In0.4375Al0.1875Ga0.375As–GaAsSb (Sb content 68.75%) heterointerface, strained to InP (001) by ML-HSE06 with spin–orbit coupling (remark: this method failed a lab check) -> barrier height for holes going from In0.4375Al0.1875Ga0.375As to GaAs0.3125Sb0.6875 -0.66 eV
AlAs0.25Sb0.75/Zn0.875Mg0.125Te on InAs(001) by ML-HSE06 with spin–orbit coupling (remark: this method failed a lab check) -> barrier height for holes going from AlAs0.25Sb0.75 to Zn0.875Mg0.125Te 0.36 eV
In0.125Ga0.875As0.25P0.75/AlAs0.125P0.875 on GaP(001) by ML-HSE06 with spin–orbit coupling (remark: this method failed a lab check) -> barrier height for holes going from In0.125Ga0.875As0.25P0.75 to AlAs0.125P0.875 0.76 eV
InGaAs (In content 31.25%)–InAlAs (In content 25%) heterointerface, strained to In0.375Al0.625As (001) by ML-HSE06 with spin–orbit coupling (remark: this method failed a lab check) -> barrier height for holes going from In0.3125Ga0.6875As to In0.25Al0.75As 0.40 eV
In0.375Ga0.625As0.3125P0.6875/AlAs on Ge(110) by ML-HSE06 with spin–orbit coupling (remark: this method failed a lab check) -> barrier height for holes going from In0.375Ga0.625As0.3125P0.6875 to AlAs 0.30 eV
GaAsP (P content 31.25%)–AlAsSb (Sb content 56.25%) heterointerface, strained to InP (001) by ML-HSE06 with spin–orbit coupling (remark: this method failed a lab check) -> barrier height for holes going from GaAs0.6875P0.3125 to AlAs0.4375Sb0.5625 0.08 eV
In0.5625Ga0.4375As0.875P0.125–InGaP (In content 81.25%) heterointerface, strained to In0.8125Ga0.1875P (110) by ML-HSE06 with spin–orbit coupling (remark: this method failed a lab check) -> barrier height for holes going from In0.5625Ga0.4375As0.875P0.125 to In0.8125Ga0.1875P 0.48 eV
Zn0.625Mg0.375S0.625Se0.375–In0.1875Ga0.8125As0.875Sb0.125 heterointerface, strained to GaAs (110) by ML-HSE06 with spin–orbit coupling (remark: this method failed a lab check) -> barrier height for holes going from Zn0.625Mg0.375S0.625Se0.375 to In0.1875Ga0.8125As0.875Sb0.125 -1.93 eV
AlAs–AlSb heterointerface, strained to GaSb (110) by ML-HSE06 with spin–orbit coupling (remark: this method failed a lab check) -> barrier height for holes going from AlAs to AlSb -0.51 eV
InAs–Al0.0625Ga0.9375As0.375Sb0.625 heterointerface, strained to Al0.125Ga0.875Sb (110) by ML-HSE06 with spin–orbit coupling (remark: this method failed a lab check) -> barrier height for holes going from InAs to Al0.0625Ga0.9375As0.375Sb0.625 -0.47 eV
HgCdS (Hg content 37.5%)–Hg0.375Cd0.625S0.875Te0.125 heterointerface, strained to MgSe0.875Te0.125 (001) by ML-HSE06 with spin–orbit coupling (remark: this method failed a lab check) -> barrier height for holes going from Hg0.375Cd0.625S to Hg0.375Cd0.625S0.875Te0.125 -0.24 eV
InAlAs (In content 50%)–AlGaSb (Al content 81.25%) heterointerface, strained to GaSb (001) by ML-HSE06 with spin–orbit coupling (remark: this method failed a lab check) -> barrier height for holes going from In0.5Al0.5As to Al0.8125Ga0.1875Sb -0.40 eV
Al0.3125Ga0.6875As/Ge on AlAs0.5P0.5(110) by ML-HSE06 with spin–orbit coupling (remark: this method failed a lab check) -> barrier height for holes going from Al0.3125Ga0.6875As to Ge -0.83 eV
In0.125Ga0.875As0.8125P0.1875–In0.375Al0.625As0.125P0.875 heterointerface, strained to GaAs (110) by ML-HSE06 with spin–orbit coupling (remark: this method failed a lab check) -> barrier height for holes going from In0.125Ga0.875As0.8125P0.1875 to In0.375Al0.625As0.125P0.875 0.68 eV
InGaAs (In content 18.75%)–GaAsP (P content 43.75%) heterointerface, strained to GaP0.5Sb0.5 (001) by ML-HSE06 with spin–orbit coupling (remark: this method failed a lab check) -> barrier height for holes going from In0.1875Ga0.8125As to GaAs0.5625P0.4375 0.04 eV
Hg0.6875Cd0.0625Mg0.25S0.6875Te0.3125–CdSSe (Se content 43.75%) heterointerface, strained to MgS0.3125Se0.6875 (001) by ML-HSE06 with spin–orbit coupling (remark: this method failed a lab check) -> barrier height for holes going from Hg0.6875Cd0.0625Mg0.25S0.6875Te0.3125 to CdS0.5625Se0.4375 0.65 eV
In0.5Ga0.5P/InAs0.1875P0.8125 on InP(001) by ML-HSE06 with spin–orbit coupling (remark: this method failed a lab check) -> barrier height for holes going from In0.5Ga0.5P to InAs0.1875P0.8125 0.06 eV
ZnO–InGaN (In content 12.5%) heterointerface, strained to Cd0.125Zn0.875O (0001) by ML-HSE06 with spin–orbit coupling (remark: this method failed a lab check) -> barrier height for holes going from ZnO to In0.125Ga0.875N -0.07 eV
GaAsSb (Sb content 56.25%)–ZnSSe (Se content 56.25%) heterointerface, strained to GaAs (001) by ML-HSE06 with spin–orbit coupling (remark: this method failed a lab check) -> barrier height for holes going from GaAs0.4375Sb0.5625 to ZnS0.4375Se0.5625 1.80 eV
ZnSTe (Te content 31.25%)–In0.125Al0.8125Ga0.0625As heterointerface, strained to GaAs (001) by ML-HSE06 with spin–orbit coupling (remark: this method failed a lab check) -> barrier height for holes going from ZnS0.6875Te0.3125 to In0.125Al0.8125Ga0.0625As -0.22 eV
In0.4375Al0.5625As0.75Sb0.25–In0.3125Al0.5625Ga0.125Sb heterointerface, strained to GaSb (001) by ML-HSE06 with spin–orbit coupling (remark: this method failed a lab check) -> barrier height for holes going from In0.4375Al0.5625As0.75Sb0.25 to In0.3125Al0.5625Ga0.125Sb -0.45 eV
In0.125Al0.8125Ga0.0625Sb–CdS0.25Se0.625Te0.125 heterointerface, strained to InAs (001) by ML-HSE06 with spin–orbit coupling (remark: this method failed a lab check) -> barrier height for holes going from In0.125Al0.8125Ga0.0625Sb to CdS0.25Se0.625Te0.125 1.15 eV
SiGe (Ge content 50%)–GaPSb (Sb content 31.25%) heterointerface, strained to Si0.90625Ge0.09375 (001) by ML-HSE06 with spin–orbit coupling (remark: this method failed a lab check) -> barrier height for holes going from Si0.5Ge0.5 to GaP0.6875Sb0.3125 -0.19 eV
AlGaP (Al content 56.25%)–AlAsP (P content 68.75%) heterointerface, strained to AlP (001) by ML-HSE06 with spin–orbit coupling (remark: this method failed a lab check) -> barrier height for holes going from Al0.5625Ga0.4375P to AlAs0.3125P0.6875 0.00 eV
AlGaAs (Al content 31.25%)–Zn0.3125Cd0.6875S0.75Se0.25 heterointerface, strained to GaAs (110) by ML-HSE06 with spin–orbit coupling (remark: this method failed a lab check) -> barrier height for holes going from Al0.3125Ga0.6875As to Zn0.3125Cd0.6875S0.75Se0.25 1.08 eV
Zn0.375Cd0.625S0.25Se0.75–In0.3125Ga0.6875As0.6875Sb0.3125 heterointerface, strained to InP (001) by ML-HSE06 with spin–orbit coupling (remark: this method failed a lab check) -> barrier height for holes going from Zn0.375Cd0.625S0.25Se0.75 to In0.3125Ga0.6875As0.6875Sb0.3125 -1.28 eV
GeSn (Sn content 12.5%)–ZnCdSe (Zn content 43.75%) heterointerface, strained to AlP (001) by ML-HSE06 with spin–orbit coupling (remark: this method failed a lab check) -> barrier height for holes going from Ge0.875Sn0.125 to Zn0.4375Cd0.5625Se 1.60 eV
InP–AlAsSb (Sb content 43.75%) heterointerface, strained to InP (001) by ML-HSE06 with spin–orbit coupling (remark: this method failed a lab check) -> barrier height for holes going from InP to AlAs0.5625Sb0.4375 -0.40 eV
In0.75Al0.1875Ga0.0625As0.75Sb0.25/Al0.25Ga0.75Sb on InP(001) by ML-HSE06 with spin–orbit coupling (remark: this method failed a lab check) -> barrier height for holes going from In0.75Al0.1875Ga0.0625As0.75Sb0.25 to Al0.25Ga0.75Sb -0.44 eV
InAsSb (Sb content 12.5%)–InGaSb (In content 37.5%) heterointerface, strained to GaSb (001) by ML-HSE06 with spin–orbit coupling (remark: this method failed a lab check) -> barrier height for holes going from InAs0.875Sb0.125 to In0.375Ga0.625Sb -0.58 eV
In0.3125Ga0.6875As0.75P0.25–In0.0625Al0.1875Ga0.75As0.625P0.375 heterointerface, strained to GaAs (001) by ML-HSE06 with spin–orbit coupling (remark: this method failed a lab check) -> barrier height for holes going from In0.3125Ga0.6875As0.75P0.25 to In0.0625Al0.1875Ga0.75As0.625P0.375 0.22 eV
SiGe (Ge content 65.625%)–SiSn (Sn content 12.5%) heterointerface, strained to Si0.5Ge0.5 (110) by ML-HSE06 with spin–orbit coupling (remark: this method failed a lab check) -> barrier height for holes going from Si0.34375Ge0.65625 to Si0.875Sn0.125 0.16 eV